1. Ni5Os6In (space group Immm): ML-r2SCAN spin polarisation of current 7 %
2. LaZn4Ni40Ge11 (space group P-6m2): ML-r2SCAN interband ε2 (3 eV) 11
3. Pr3Pt8Ga3 (space group C2/m): ML-r2SCAN resistivity times mean free path along best axis 18 ×10⁻¹⁶ Ω m²
4. CaMnB12 (space group P21/c): ML-r2SCAN volume 8.6 Å³/atom
5. La3Ga4Co3Re6Pd12 (space group F-43m): ML-r2SCAN spin polarisation at Fermi level -14 %
6. CdGa4Sb4O (space group R3m): ML-r2SCAN largest harvesting figure 0.4 GPa
7. Ca8Mg2Al (space group C2/m): ML-r2SCAN reflectance (450 nm) 56 %
8. NpTa3B4O16 (space group C222): ML-PBE0, of the electrons alone, at long wavelengths refractive index 2.1